Values estimated by a neural network for real and hypothetical materials (not simulated directly).

According to ML-hybrid DFT (HSE06), BiCa5Cs2P2Se (space group P4mm) has an estimated E_gap of 0.3 eV.
According to ML-DFT (r2SCAN), YCr2SiC (space group Cmcm) has an enthalpy of formation of -0.4 eV atom⁻¹.